Estimates for ideal, clean interfaces

P42/mnm IrO2(110) on P42/nmc HgI2(001) by ML-predicted r2SCAN+rVV10 (remark: this method failed a lab check: work of separation) => ideal work of separation 0.76 J m⁻²
TiB(001) (Pnma) deposited on Gd<sub>2</sub>BiO<sub>2</sub>(103) (I4/mmm) by ML-predicted r2SCAN+rVV10 => ideal work of separation 2.8 J m⁻²
ThTe(110) (Pm-3m) deposited on Nb(110) (Im-3m) by ML-predicted r2SCAN+rVV10 => ideal work of separation 2.61 J m⁻²
Mg(10-11) (P6<sub>3</sub>/mmc) deposited on LaCuO<sub>2</sub>(11-20) (R-3m) by ML-predicted r2SCAN+rVV10 (remark: this method failed a lab check: work of separation) => ideal work of separation 0.89 J m⁻²
Sr<sub>2</sub>Nb<sub>5</sub>O<sub>9</sub>(001) (P4/mmm) deposited on ScNi<sub>2</sub>(100) (Fd-3m) by ML-predicted r2SCAN+rVV10 => ideal work of separation 2.71 J m⁻²
BaZnO<sub>2</sub>(01-12) (P3<sub>1</sub>21) deposited on Ba<sub>2</sub>PbO<sub>4</sub>(001) (I4/mmm) by ML-predicted r2SCAN+rVV10 => ideal work of separation 1 J m⁻²
YCo<sub>5</sub>(11-21) (P6/mmm) deposited on NbRu(101) (P4/mmm) by ML-predicted r2SCAN+rVV10 => ideal work of separation 4.38 J m⁻²
Fm-3m PaAs(100) on Pm-3m LaCd(110) by ML-predicted r2SCAN+rVV10 => ideal work of separation 1.6 J m⁻²
Sb(0001) on Ti<sub>2</sub>N(111) by ML-predicted r2SCAN+rVV10 (remark: this method has passed no lab check, and failed one on pairs that react) => ideal work of separation 1.47 J m⁻²
Pt<sub>6</sub>Si<sub>5</sub>(001) (P2<sub>1</sub>/m) deposited on GaS(0001) (P6<sub>3</sub>/mmc) by ML-predicted r2SCAN+rVV10 (remark: this method failed a lab check: work of separation) => ideal work of separation 0.92 J m⁻²
Fm-3m HoS(100) on Fm-3m LiCl(100) by ML-predicted r2SCAN+rVV10 (remark: this method failed a lab check: work of separation) => ideal work of separation 0.51 J m⁻²
RbAlF<sub>4</sub>(001) (P4/mbm) deposited on MoTe<sub>2</sub>(0001) (P6<sub>3</sub>/mmc) by ML-predicted r2SCAN+rVV10 => ideal work of separation 0.15 J m⁻²
Ag(110) (Fm-3m) deposited on Os(0001) (P6<sub>3</sub>/mmc) by ML-predicted r2SCAN+rVV10 => ideal work of separation 2.95 J m⁻²
Pt(110) (Fm-3m) deposited on BaSrTi<sub>2</sub>O<sub>6</sub>(100) (I4mm) [perovskite (110)] by ML-predicted r2SCAN+rVV10 (remark: this method failed a lab check: work of separation) => ideal work of separation 1.71 J m⁻²
Zr<sub>5</sub>Te<sub>4</sub>(110) (I4/m) deposited on AgGaS<sub>2</sub>(110) (I-42d) by ML-predicted r2SCAN+rVV10 (remark: this method failed a lab check: work of separation) => ideal work of separation 0.66 J m⁻²
AlO<sub>2</sub>H(100) (Pnma) deposited on CsBr(100) (Pm-3m) by ML-predicted r2SCAN+rVV10 => ideal work of separation 0.37 J m⁻²
Ca(001) on MoSi<sub>2</sub>(110) by ML-predicted r2SCAN+rVV10 (remark: this method has passed no lab check, and failed one on pairs that react) => ideal work of separation 1.95 J m⁻²
CaZnF<sub>4</sub>(001) (I4<sub>1</sub>/a) deposited on BiGaO<sub>3</sub>(001) (Pcca) by ML-predicted r2SCAN+rVV10 => ideal work of separation 1.14 J m⁻²
P4/mmm TaRu(101) on P63/mcm Hf5Si3(10-10) by ML-predicted r2SCAN+rVV10 => ideal work of separation 4.68 J m⁻²
P6/mmm HfB2(10-11) on Fm-3m Mg2Si(111) by ML-predicted r2SCAN+rVV10 (remark: this method failed a lab check: work of separation) => ideal work of separation 1.57 J m⁻²
InGaAs<sub>2</sub>(100) (P-4m2) [zincblende (110)] deposited on RuSe<sub>2</sub>(100) (Pa-3) by ML-predicted r2SCAN+rVV10 => ideal work of separation 1.1 J m⁻²
CoSn<sub>2</sub>(101) (I4/mcm) deposited on VNi<sub>3</sub>(101) (I4/mmm) by ML-predicted r2SCAN+rVV10 => ideal work of separation 3.69 J m⁻²
Cmcm Nb2B3(010) on P63/mmc MoSe2(0001) by ML-predicted r2SCAN+rVV10 (remark: this method failed a lab check: work of separation) => ideal work of separation 1.44 J m⁻²
MoC(10-10) (P-6m2) deposited on ScAlN<sub>2</sub>(110) (Pmc2<sub>1</sub>) [wurtzite (10-10)] by ML-predicted r2SCAN+rVV10 (remark: this method failed a lab check: work of separation) => ideal work of separation 1.98 J m⁻²
I41/amd YSi2(001) on P4/nmm PrSF(001) by ML-predicted r2SCAN+rVV10 (remark: this method failed a lab check: work of separation) => ideal work of separation 0.97 J m⁻²
KLaO<sub>2</sub>(10-14) (R-3m) deposited on La<sub>2</sub>Sn<sub>2</sub>O<sub>7</sub>(100) (Fd-3m) by ML-predicted r2SCAN+rVV10 => ideal work of separation 1.33 J m⁻²
TiTe<sub>2</sub>(0001) (P-3m1) deposited on BaBr<sub>2</sub>(100) (Pnma) by ML-predicted r2SCAN+rVV10 (remark: this method failed a lab check: work of separation) => ideal work of separation 0.21 J m⁻²
HfB<sub>12</sub>(110) (Fm-3m) deposited on NaAlF<sub>4</sub>(010) (Cmcm) by ML-predicted r2SCAN+rVV10 (remark: this method failed a lab check: work of separation) => ideal work of separation 0.91 J m⁻²
Fm-3m K2SnCl6(100) on F-43m NdPdBi(110) by ML-predicted r2SCAN+rVV10 => ideal work of separation 0.78 J m⁻²
W(110) (Im-3m) deposited on NdCd(111) (Pm-3m) by ML-predicted r2SCAN+rVV10 => ideal work of separation 3.16 J m⁻²
Fm-3m NbN(100) on P63/mmc Ti2AlN(0001) by ML-predicted r2SCAN+rVV10 => ideal work of separation 4.11 J m⁻²
Ni<sub>2</sub>Ge(100) (Pnma) deposited on SrCeN<sub>2</sub>(10-14) (R-3m) by ML-predicted r2SCAN+rVV10 (remark: this method failed a lab check: work of separation) => ideal work of separation 2.37 J m⁻²